Learned estimates of DFT results for possibly hypothetical materials (not simulated directly):

With ML-r²SCAN+rVV10 with HSE06 band edges, we obtain for 1L-ZrS2 on an Ir(111) electrode (remark: this method failed a lab check) an n-type Schottky barrier of 0.67 eV. With ML-r²SCAN+rVV10 with HSE06 band edges, we obtain for 1L-SnSe on an Ag(100) electrode (remark: this method failed a lab check) an n-type Schottky barrier of 0.58 eV.